ML-r²SCAN gives amorphous Al42Se41Te17 (remark: a learned potential made the glass) a static dielectric constant of 10.7.
ML-HSE gives Na2CoGeF7 in P-1 an electronic permittivity of 2.19.
ML-r²SCAN+rVV10 gives ML SnSe on a PtTe electrode a unrelaxed work of separation of 0.42 J/m².
ML-HSE06+D3 gives BaGdAgSeS2 in Cmcm an energy of formation of -1.83 eV per atom.
ML-r²SCAN with hybrid band edges predicts that a-CaSe in contact with 4H-SiC (remark: a learned potential made the glass; this method failed a lab check) has an electron barrier of 0.00 eV.
ML-r²SCAN and HSE06 predicts that La6MgGe2S14 in P3 has an electronic permittivity of 6.13.
ML-r²SCAN predicts that Ba7Pu4Ir2O19 in P3 has an energy of formation of -2.86 eV per atom.
ML-r²SCAN with HSE06 band edges gives a film of ScB12 on β-Ga2O3 (100) (remark: this method failed a lab check) an electron barrier of 0.11 eV.
ML-r²SCAN+rVV10 gives amorphous Ga60In40 oxide (remark: a learned potential made the glass) a density of 5.97 g/cm³.
ML-r²SCAN+rVV10 with HSE06 band edges gives ML ZrNCl on an Ir (111) electrode (remark: this method failed a lab check) an electron barrier of 0.53 eV.
an ML model of a dielectric-dependent hybrid with spin–orbit coupling predicts that the junction between KTa0.5Nb0.5O3 and Sr0.5Pb0.5HfO3 on PbHfO3(001) (remark: this method failed a lab check) has an electron barrier from the first layer into the second of 1.80 eV.
ML-r²SCAN+rVV10 predicts that YP (100) [Fm-3m] on Ba3SiO5 (001) [I4/mcm] (remark: this method failed a lab check) has a work of separation of 0.88 J/m².
ML-r²SCAN+rVV10 with HSE06 band edges predicts that interstitial Cs in CsKGa2P4 in P1 (in the growth that favours it most) (remark: further charges may be stable) has a formation energy with Fermi level in mid gap of 2.34 eV.
ML-r²SCAN+rVV10 predicts that Ca2HfSe4 in Pbam has a static permittivity of 31.2.
ML-r²SCAN predicts that Li3Ce2ThSe6 (31-2) in C2/m has a surface energy of 0.45 J/m².
an ML model of a learned potential gives amorphous S65La35 oxynitride with 35% N a density of 4.42 g/cm³.